| compound | space group | case | method | remark | result |
|---|---|---|---|---|---|
| Ba₆P₃N | R3̄c | - | ML-r2SCAN meta-GGA | - | modulus of rigidity (G) 10.5 GPa |
| Mg₆Al₂Zn₄Ga₂Pt | Immm | - | ML-r2SCAN meta-GGA | - | plasma frequency 5.37 eV |
| CuCo5Se8 | F-43m | - | ML-r2SCAN meta-GGA | - | bulk modulus 97 GPa |
| La-In-Bi compound LaInBi₃ | P2₁/m | - | ML-r2SCAN+rVV10 | - | modulus of rigidity (G) 17.1 GPa |
| NiV–a-HfO₂ interface, with 7 O/nm² at the interface | - | - | ML-r2SCAN meta-GGA | a learned potential made the glass | unrelaxed W_sep 3.09 J m-2 |
| amorphous Mg₀.₅₇Si₀.₄₃O₁.₂₂₆N₀.₁₃₆ | - | - | ML-r2SCAN meta-GGA | a learned potential made the glass | formation energy per atom -2.72 eV/atom |
| lanthanum gallium selenide (La₃GaSe₂) | Immm | - | ML-r2SCAN+rVV10 | - | plasma frequency 2.23 eV |
| calcium lead sulfide (Ca₃Pb₄S₇) | R3 | - | ML-HSE06 hybrid DFT | - | optical permittivity ε_opt 7.70 |
| tetragonal NbPd₃(001) deposited on silica(101) (P4₁2₁2), coincidence cell 2 | - | - | ML-r2SCAN+rVV10 | this method failed a lab check | W_sep 2.84 J m-2 |
| ReAg₅TePtO₇ | P2₁ | - | ML-DD-r2SCANH with spin-orbit coupling | - | estimated VBM–CBM gap 1.72 eV |
| Sc | Im3̄m | single germanium impurity atom | ML-r2SCAN meta-GGA | - | solution energy relative to the elemental solute -1.60 eV |
| vanadium dihydride/AlGaN₂(0001) stack | - | - | ML-r2SCAN meta-GGA | - | interfacial energy 0.49 J m-2 |
| CaPdGa2Al4 | C2/m | - | ML-r2SCAN meta-GGA | - | bulk modulus 80 GPa |
| Hf2Zn3CdO8 | Pbca | - | ML-r2SCAN meta-GGA | without LO-TO splitting | highest optical phonon frequency at Γ 721 cm⁻¹ |
| amorphous SiO2/HfO2 with an oxide layer of 50% Dy and 50% V | - | - | ML-r2SCAN meta-GGA | a learned potential made the glass; this method failed a lab check; the HfO2 is largely crystalline | ΔVth -0.222 V |
| La2V10Ni10Sn | Imma | (121) surface | ML-r2SCAN meta-GGA | - | work function φ 3.67 eV |
| nickel monoaluminide (110) contact to 1L phosphorene | - | - | ML-r2SCAN+rVV10 | - | unrelaxed work of adhesion 1.47 J m-2 |
| amorphous Si55Zr45 oxynitride with 36% N | - | - | ML-r2SCAN with HSE06's shift | a learned potential made the glass; this method failed a lab check | estimated E_Tauc 3.79 eV |
| Ga | I4/mmm | single silicon impurity atom | ML-r2SCAN meta-GGA | - | solution energy relative to the elemental solute 0.85 eV |
| Ti₂Ga/aluminum nitride (0001) stack | - | - | ML-r2SCAN with HSE06 band edges | this method failed a lab check | n-SBH 2.54 eV |
| GeS₂ | P4₂/nmc | sulfur on the germanium site | ML-r2SCAN+rVV10 with HSE06 band edges | further charges may be stable | (0/1+) defect level above the top of the valence band 0.76 eV |
| In0.5625Ga0.4375As/GaAs0.5P0.5 on GaAs(001) | - | - | ML-HSE06+SOC | this method failed a lab check | conduction-band edge of GaAs₀.₅P₀.₅ above that of In₀.₅₆₂₅Ga₀.₄₃₇₅As 0.68 eV |
| In0.75Al0.25As0.875Sb0.125/AlP0.0625Sb0.9375 on GaSb(001) | - | - | ML-HSE06+SOC | this method failed a lab check | valence-band edge of In₀.₇₅Al₀.₂₅As₀.₈₇₅Sb₀.₁₂₅ above that of AlP₀.₀₆₂₅Sb₀.₉₃₇₅ -0.11 eV |
| lead tin telluride (PbSn₄Te₅) | Pmma | (001) slab | ML-r2SCAN+rVV10 | - | work function φ 4.18 eV |
| lithium manganese vanadium selenide (Li₂MnVSe₄) | P2/m | - | ML-r2SCAN meta-GGA | - | plasma frequency 1.46 eV |
| hafnium nitride (100) contact to 1L tin diselenide | - | - | ML-r2SCAN+rVV10 | - | unrelaxed work of adhesion 2.98 J m-2 |
| Cs₃LiGa₄Ge₈O₂₄ | P2 | - | ML-r2SCAN meta-GGA | - | E_form -1.95 eV/atom |
| orthorhombic Pd₃Te₂(110)/monoclinic lanthanum oxyorthosilicate (010) contact | - | - | ML-r2SCAN+rVV10 with HSE06 band edges | this method failed a lab check | n-SBH 3.33 eV |
| Rb4Hf5O12 | P-3 | - | ML-r2SCAN meta-GGA | - | modulus of rigidity (G) 46.8 GPa |
| orthorhombic dicobalt silicide (001)/tetragonal bismuth oxyselenide (112) contact | - | - | ML-r2SCAN+rVV10 with HSE06 band edges | this method failed a lab check | n-SBH -0.45 eV |
| La3Ag2Cu | P4/mmm | - | ML-r2SCAN meta-GGA | - | E_form -0.20 eV/atom |
| Y-Ir compound Y₅Ir₂ | C2/c | Ir–Y exchange defect, charge: 0 | ML-r2SCAN meta-GGA | - | formation energy of a close antisite pair 4.75 eV |